Machine-learning estimates, not calculations

{"formula": "CuTe(001) [Pmmn]/NbN(100) [Fm3̄m] interface", "xc": "ML-estimated r2SCAN+rVV10", "work of separation (WoS) [J m-2]": 1.08}
{"formula": "Zr₅Si₃(0001) [P6₃/mcm]/RhTe(101̄1) [P6₃/mmc] interface", "xc": "ML-estimated r2SCAN+rVV10", "work of separation (WoS) [J m-2]": 3.81}
{"formula": "AlB₂(101̄1) [P6/mmm]/Co(101̄1) [P6₃/mmc] interface", "xc": "ML-estimated r2SCAN+rVV10", "work of separation (WoS) [J m-2]": 3.91}
{"formula": "RuSi(110) [P2₁3]/TlCl(110) [Pm3̄m] interface", "xc": "ML-estimated r2SCAN+rVV10", "work of separation (WoS) [J m-2]": 0.72}
{"formula": "Ag(110) [Fm3̄m]/CaZrO₃(001) [Pnma] interface", "xc": "ML-estimated r2SCAN+rVV10", "remark": "this method failed a lab check: work of separation", "work of separation (WoS) [J m-2]": 0.91}
{"formula": "NbRu(111) [P4/mmm]/RbTbS₂(101̄4) [R3̄m] interface", "xc": "ML-estimated r2SCAN+rVV10", "remark": "this method failed a lab check: work of separation", "work of separation (WoS) [J m-2]": 1.86}
{"formula": "HfSe₃(001) [P2₁/m]/GeO₂(100) [P4₂/mnm] interface", "xc": "ML-estimated r2SCAN+rVV10", "work of separation (WoS) [J m-2]": 0.24}
{"formula": "IrO₂(100) [P4₂/mnm]/Ta₂C(011̄1) [P3̄m1] interface", "xc": "ML-estimated r2SCAN+rVV10", "work of separation (WoS) [J m-2]": 4.4}
{"formula": "Ta(110)/C-terminated Ti₃AlC(001) (antiperovskite type) stack", "xc": "ML-estimated r2SCAN+rVV10", "remark": "this method has passed no lab check, and failed one on pairs that react", "interfacial cleavage energy [J m-2]": 4.2}
{"formula": "P63/mmc Ru(0001) on P63/mmc LiO(0001)", "xc": "ML-estimated r2SCAN+rVV10", "remark": "this method failed a lab check: work of separation", "work of separation (WoS) [J m-2]": 0.99}
{"formula": "Al(100) [Fm3̄m]/Bi₂TeO₅(100) [Aem2] interface", "xc": "ML-estimated r2SCAN+rVV10", "remark": "this method failed a lab check: work of separation", "work of separation (WoS) [J m-2]": 0.83}
{"formula": "TaC(100) [Fm3̄m]/Hf(101̄0) [P6₃/mmc] interface", "xc": "ML-estimated r2SCAN+rVV10", "work of separation (WoS) [J m-2]": 4.13}
{"formula": "Co(0001) on N-ended TaN(10−12) (tungsten carbide structure)", "xc": "ML-estimated r2SCAN+rVV10", "remark": "this method has passed no lab check, and failed one on pairs that react", "interfacial cleavage energy [J m-2]": 2.76}
{"formula": "Sr₂Ru₃O₁₀(101̄) [C2/m]/Ge(100) [Fd3̄m] interface", "xc": "ML-estimated r2SCAN+rVV10", "remark": "this method failed a lab check: work of separation", "work of separation (WoS) [J m-2]": 2.32}
{"formula": "NbN(100) [Fm3̄m]/AgScO₂(0001) [R3̄m] interface", "xc": "ML-estimated r2SCAN+rVV10", "remark": "this method failed a lab check: work of separation", "work of separation (WoS) [J m-2]": 1.35}
{"formula": "F-43m ScPtSb(110) on F-43m InSb(110)", "xc": "ML-estimated r2SCAN+rVV10", "work of separation (WoS) [J m-2]": 1.69}
{"formula": "Ag(111)/B-terminated ReB₂(0001) (rhenium diboride type) stack", "xc": "ML-estimated r2SCAN+rVV10", "remark": "this method has passed no lab check, and failed one on pairs that react", "interfacial cleavage energy [J m-2]": 1.72}
{"formula": "Fm-3m Co2FeSi(111) on 4H SiC(10-10)", "xc": "ML-estimated r2SCAN+rVV10", "remark": "this method failed a lab check: work of separation", "work of separation (WoS) [J m-2]": 4}
{"formula": "CaS(100) [Fm3̄m]/Cu₃NbSe₄(100) [P4̄3m] interface", "xc": "ML-estimated r2SCAN+rVV10", "work of separation (WoS) [J m-2]": 0.84}
{"formula": "C2/c LiTa3O8(110) on P43212 ZnP2(001)", "xc": "ML-estimated r2SCAN+rVV10", "work of separation (WoS) [J m-2]": 0.59}
{"formula": "SrMg(110) [Pm3̄m]/InGaP₂(100) [P4̄m2] [zincblende (110)] interface", "xc": "ML-estimated r2SCAN+rVV10", "remark": "this method failed a lab check: work of separation", "work of separation (WoS) [J m-2]": 1.97}
{"formula": "P63/mmc Ti2GaC(0001) on P63/mmc NiAs(10-11)", "xc": "ML-estimated r2SCAN+rVV10", "work of separation (WoS) [J m-2]": 4.52}
{"formula": "Co₂B(101) [I4/mcm]/V₃Si(111) [Pm3̄n] interface", "xc": "ML-estimated r2SCAN+rVV10", "work of separation (WoS) [J m-2]": 4.8}
{"formula": "I4/mmm In(101) on Fm-3m Fe3Al(110)", "xc": "ML-estimated r2SCAN+rVV10", "work of separation (WoS) [J m-2]": 2.23}